Estimates for ideal, clean interfaces

{"formula": "cubic LaPt₂(111) with a cubic ZrRh₃(111) overlayer", "xc": "ML-predicted r2SCAN+rVV10", "work of separation [J/m²]": 3.92}
{"formula": "orthorhombic perovskite YScO₃(001) with a tetragonal MnF₂(100) overlayer", "xc": "ML-predicted r2SCAN+rVV10", "work of separation [J/m²]": 1.77}
{"formula": "Pnma ZrGe(010) on Fm-3m Cs2PbCl6(110)", "xc": "ML-predicted r2SCAN+rVV10", "remark": "this method failed a lab check: work of separation", "work of separation [J/m²]": 1.74}
{"formula": "hexagonal LaGa₂(0001) with a hexagonal Ta₂AlC(0001) overlayer", "xc": "ML-predicted r2SCAN+rVV10", "work of separation [J/m²]": 3.93}
{"formula": "orthorhombic Ag₂O₃(110) with a rhombohedral CuRhO₂(101̄4) overlayer", "xc": "ML-predicted r2SCAN+rVV10", "work of separation [J/m²]": 2.15}
{"formula": "cubic NaBr(110) with an ilmenite-type CaSnO₃(011̄2) overlayer", "xc": "ML-predicted r2SCAN+rVV10", "work of separation [J/m²]": 0.58}
{"formula": "face-centered cubic Al(100) with a cubic NbO(100) overlayer", "xc": "ML-predicted r2SCAN+rVV10", "work of separation [J/m²]": 2.96}
{"formula": "orthorhombic BaMgF₄(010) with a tetragonal TiGa₃(001) overlayer", "xc": "ML-predicted r2SCAN+rVV10", "remark": "this method failed a lab check: work of separation", "work of separation [J/m²]": 0.52}
{"formula": "rhombohedral B₆As(101̄1) with a cubic BAs(110) overlayer", "xc": "ML-predicted r2SCAN+rVV10", "work of separation [J/m²]": 2.24}
{"formula": "trigonal Sm₂O₂S(0001) with a hexagonal C(0001) overlayer", "xc": "ML-predicted r2SCAN+rVV10", "remark": "this method failed a lab check: work of separation", "work of separation [J/m²]": 0.24}
{"formula": "CsCl-type TiTc(111) with a MAX-phase Zr₂InN(0001) overlayer", "xc": "ML-predicted r2SCAN+rVV10", "work of separation [J/m²]": 4.3}
{"formula": "orthorhombic SrGd₂O₄(100) with a tetragonal FePd(101) overlayer", "xc": "ML-predicted r2SCAN+rVV10", "remark": "this method failed a lab check: work of separation", "work of separation [J/m²]": 1}
{"formula": "hexagonal TlInS₂(0001) with a body-centered cubic W(110) overlayer", "xc": "ML-predicted r2SCAN+rVV10", "remark": "this method failed a lab check: work of separation", "work of separation [J/m²]": 0.76}
{"formula": "cubic perovskite KTaO₃(100) with an orthorhombic Ir₃Si₄(100) overlayer", "xc": "ML-predicted r2SCAN+rVV10", "remark": "this method failed a lab check: work of separation", "work of separation [J/m²]": 1.26}
{"formula": "SiO₂(001) (P4₁2₁2) with a NaCl-type PaAs(100) overlayer", "xc": "ML-predicted r2SCAN+rVV10", "remark": "this method failed a lab check: work of separation", "work of separation [J/m²]": 1.79}
{"formula": "A15 Nb₃Au(100) with a rhombohedral Pt₃Te₄(0001) overlayer", "xc": "ML-predicted r2SCAN+rVV10", "work of separation [J/m²]": 2.23}
{"formula": "face-centered cubic Au(100) with an α-Ga(001) overlayer", "xc": "ML-predicted r2SCAN+rVV10", "work of separation [J/m²]": 1.97}
{"formula": "tetragonal In₂S₃(001) with a cubic Cs₂TeBr₆(100) overlayer", "xc": "ML-predicted r2SCAN+rVV10", "work of separation [J/m²]": 0.26}
{"formula": "rhombohedral NaNO₃(101̄4) with a cubic ThN(100) overlayer", "xc": "ML-predicted r2SCAN+rVV10", "remark": "this method failed a lab check: work of separation", "work of separation [J/m²]": 3.02}
{"formula": "Fm-3m Ir(110) on P63/mmc Sc2O2S(0001)", "xc": "ML-predicted r2SCAN+rVV10", "remark": "this method failed a lab check: work of separation", "work of separation [J/m²]": 1.5}
{"formula": "α-GaF₃(0001) with a hexagonal close-packed Os(0001) overlayer", "xc": "ML-predicted r2SCAN+rVV10", "remark": "this method failed a lab check: work of separation", "work of separation [J/m²]": 1.83}
{"formula": "trigonal Ge₂As₂Te₅(0001) with an orthorhombic Ni₂Si(101) overlayer", "xc": "ML-predicted r2SCAN+rVV10", "remark": "this method failed a lab check: work of separation", "work of separation [J/m²]": 1.34}
{"formula": "pyrochlore Gd₂Ti₂O₇(100) with a 3C-Ag(100) overlayer", "xc": "ML-predicted r2SCAN+rVV10", "remark": "this method failed a lab check: work of separation", "work of separation [J/m²]": 0.51}
{"formula": "cubic SrTiO₃(110) with a tetragonal YSi₂(103) overlayer", "xc": "ML-predicted r2SCAN+rVV10", "remark": "this method failed a lab check: work of separation", "work of separation [J/m²]": 1.09}